Learned estimates of DFT results for materials that may not exist:

Calculations on monoclinic Zr<sub>4</sub>Mn<sub>5</sub>Ru (C2/c, monoclinic) with ML-r2SCAN meta-GGA yield an interband ε2 (1.25 eV) of 36.2.
With ML-r²SCAN+rVV10, we obtain for tetragonal Sr<sub>2</sub>ScAg<sub>3</sub>Sb<sub>4</sub> (P-4m2, tetragonal) an interband ε2 (1.25 eV) of 6.2.
With ML-r2SCAN meta-GGA, we obtain for Na3Ag2RhF9 (P-6m2) an interband ε2 (1.25 eV) of 0.342.
With ML-r2SCAN meta-GGA, we obtain for monoclinic Ca<sub>8</sub>MgAu<sub>2</sub> (C2/m, monoclinic) an interband ε2 (1.25 eV) of 18.1.